Estimates, from a fitted model

Columns: ML-estimated Poisson's ratio ν; ML-estimated Vickers hardness H_V [GPa]; ML-estimated bulk modulus B [GPa]; ML-estimated volume per atom [Å³ per atom]
Hf6FeSiAg4 | 0.31, 6.3, 140, 18.35
EuNO4 | 0.31, 3.1, 67, 12.45
Mn3Zr | 0.22, 6.9, 120, 14.71
Ca27MgGe10N8 | 0.22, 4.4, 63, 22.4
Ni8AlCo2 | 0.30, 2.0, 190, 11.09
Nb3.69Ge0.31 | 0.36, 5.3, 180, 17.84
Nd2V4O11 | 0.30, 7.9, 120, 12.27
C0.75Ni0.25 | 0.28, 20, 160, 9.12